Surrogate-model predictions for real and hypothetical materials (not calculations)

Calculations on the junction between InAs and In0.0625Al0.9375As0.0625Sb0.9375 on a (001) In0.375Al0.625As substrate with ML-HSE06 + SOC (remark: this method failed a lab check) yield an electron barrier from the first layer into the second of 0.95 eV. With ML-HSE06 + SOC, we obtain for the junction between In0.75Ga0.25As0.875Sb0.125 and In0.125Al0.5Ga0.375As0.25Sb0.75 on a (001) InP substrate (remark: this method failed a lab check) an electron barrier from the first layer into the second of 1.10 eV. Calculations on GaSb/In0.4375Al0.25Ga0.3125As0.4375Sb0.5625 on InP(001) with ML-HSE06 + SOC (remark: this method failed a lab check) yield an electron barrier from the first layer into the second of -0.31 eV. Calculations on Al0.6875Ga0.3125As0.375Sb0.625/AlAs0.375Sb0.625 on GaSb(001) with ML-HSE06 + SOC (remark: this method failed a lab check) yield an electron barrier from the first layer into the second of -0.05 eV. With ML-HSE06 + SOC, we obtain for the junction between Al0.875Ga0.125As0.9375P0.0625 and AlAsSb (Sb content 6.25%) on a (001) Ge substrate (remark: this method failed a lab check) an electron barrier from the first layer into the second of -0.04 eV. Calculations on the junction between Al0.0625Ga0.9375P0.625Sb0.375 and Si0.8125Zn0.1875 on a (110) Ge substrate with ML-HSE06 + SOC (remark: this method failed a lab check) yield an electron barrier from the first layer into the second of -0.54 eV. With ML-HSE06 + SOC, we obtain for the junction between InAlP (In content 75%) and GaAsSb (Sb content 56.25%) on a (001) GaAs substrate (remark: this method failed a lab check) an electron barrier from the first layer into the second of -0.01 eV. With ML-HSE06 + SOC, we obtain for the junction between CdTe and In0.25Al0.6875Ga0.0625As on a (001) InP substrate (remark: this method failed a lab check) an electron barrier from the first layer into the second of 0.18 eV. Calculations on the junction between InAsP (P content 25%) and Al0.0625Ga0.9375As0.75Sb0.25 on a (110) InAs0.5625P0.4375 substrate with ML-HSE06 + SOC (remark: this method failed a lab check) yield an electron barrier from the first layer into the second of 0.07 eV. With ML-HSE06 + SOC, we obtain for the junction between GaAs and GaP on a (001) GaAs substrate (remark: this method failed a lab check) an electron barrier from the first layer into the second of 0.02 eV. With ML-HSE06 + SOC, we obtain for the junction between In0.25Al0.75As0.4375P0.5625 and AlAsP (P content 50%) on a (001) InP substrate (remark: this method failed a lab check) an electron barrier from the first layer into the second of -0.16 eV. With ML-HSE06 + SOC, we obtain for the junction between InGaP (In content 50%) and Al0.25Ga0.75As0.8125Sb0.1875 on a (001) GaP substrate (remark: this method failed a lab check) an electron barrier from the first layer into the second of -0.04 eV. With ML-HSE06 + SOC, we obtain for In0.375Ga0.625As/InP on InAs(001) (remark: this method failed a lab check) an electron barrier from the first layer into the second of 0.39 eV. Calculations on the junction between HgTe and AlGaAs (Al content 50%) on a (001) In0.375Al0.625As substrate with ML-HSE06 + SOC (remark: this method failed a lab check) yield an electron barrier from the first layer into the second of 0.84 eV. With ML-HSE06 + SOC, we obtain for the junction between InAlAs (In content 18.75%) and Zn0.8125Mg0.1875S0.5Se0.5 on a (001) GaAs substrate (remark: this method failed a lab check) an electron barrier from the first layer into the second of -0.09 eV. With ML-HSE06 + SOC, we obtain for the junction between In0.125Al0.1875Ga0.6875P and Si0.21875Ge0.71875Sn0.0625 on a (001) InP substrate (remark: this method failed a lab check) an electron barrier from the first layer into the second of -0.17 eV. Calculations on the junction between GeSn (Sn content 9.375%) and In0.125Ga0.875As0.6875Sb0.3125 on a (110) InAs substrate with ML-HSE06 + SOC (remark: this method failed a lab check) yield an electron barrier from the first layer into the second of 0.27 eV. Calculations on the junction between InGaAs (In content 56.25%) and AlGaSb (Al content 18.75%) on a (001) InP substrate with ML-HSE06 + SOC (remark: this method failed a lab check) yield an electron barrier from the first layer into the second of 0.91 eV. With ML-HSE06 + SOC, we obtain for the junction between AlGaAs (Al content 62.5%) and AlAsP (P content 12.5%) on a (110) Ge substrate (remark: this method failed a lab check) an electron barrier from the first layer into the second of -0.24 eV. With ML-HSE06 + SOC, we obtain for the junction between GaAs0.6875P0.1875Sb0.125 and InAlP (In content 18.75%) on a (110) Ge substrate (remark: this method failed a lab check) an electron barrier from the first layer into the second of -0.11 eV. With ML-HSE06 + SOC, we obtain for Al0.3125Ga0.6875As/Zn0.875Cd0.125S0.5Se0.375Te0.125 on GaAs(110) (remark: this method failed a lab check) an electron barrier from the first layer into the second of -0.31 eV. Calculations on AlSb/InAs0.3125P0.6875 on GaSb(001) with ML-HSE06 + SOC (remark: this method failed a lab check) yield an electron barrier from the first layer into the second of -1.11 eV. Calculations on Al0.5625Ga0.4375As/GaAs0.75Sb0.25 on Ge(110) with ML-HSE06 + SOC (remark: this method failed a lab check) yield an electron barrier from the first layer into the second of -0.25 eV. Calculations on the junction between InAsP (P content 68.75%) and In0.125Al0.875As0.1875Sb0.8125 on a (001) ZnSe substrate with ML-HSE06 + SOC (remark: this method failed a lab check) yield an electron barrier from the first layer into the second of 0.33 eV.